Estimated by a model fitted to DFT

With ML-estimated r2SCAN meta-GGA, we obtain for diffusion of the C_O-V_O complex in monoclinic zirconium dioxide (P21/c) (charge state -2) a migration barrier of 2.92 eV.

With estimated HSE06 hybrid DFT, we obtain for diffusion of the I_O-V_O complex in rhombohedral lithium tantalate (R3c) (charge state +3) a migration barrier of 2.62 eV.

Calculations on Mn migration by the vacancy mechanism in C (Fd-3m) (diamond-cubic, on C's site, paired with a vacancy of C, charge -1) with ML-HSE06 hybrid DFT yield a migration barrier of 7.57 eV.

With estimated r2SCAN meta-GGA, we obtain for manganese diffusing interstitially in rocksalt magnesia (Fm-3m) (charge state +1) a migration barrier of 0.41 eV.

Calculations on diffusion of the F_Ir-V_Ir complex in fcc iridium (Fm-3m) with ML-predicted r2SCAN meta-GGA yield a migration barrier of 1.48 eV.

Calculations on diffusion of the As_C-V_C complex in 4H-silicon carbide (P63mc) (charge state -1) with ML-estimated HSE06 hybrid DFT yield a migration barrier of 3.87 eV.

Calculations on platinum diffusing interstitially in orthorhombic yttrium trifluoride (Pnma) (charge state +2) with ML-r2SCAN meta-GGA yield a migration barrier of 1.86 eV.

With estimated HSE06 hybrid DFT, we obtain for boron diffusing interstitially in zincblende gallium antimonide (F-43m) (charge state +3) a migration barrier of 0.95 eV.

With ML-predicted HSE06 hybrid DFT, we obtain for Sb migration by the interstitial mechanism in ZrSiO4 (I41/amd) (zircon-type, charge -1) a migration barrier of 0.53 eV.

With ML-estimated r2SCAN meta-GGA, we obtain for diffusion of the Cu_Y-V_Y complex in bixbyite yttria (Ia-3) (charge state -4) a migration barrier of 2.28 eV.

Calculations on palladium diffusing interstitially in fluorite-type calcium fluoride (Fm-3m) (charge state +2) with surrogate r2SCAN meta-GGA yield a migration barrier of 2.03 eV.

Calculations on ruthenium diffusing interstitially in wurtzite beryllia (P63mc) (charge state +2) with ML-r2SCAN meta-GGA yield a migration barrier of 2.23 eV.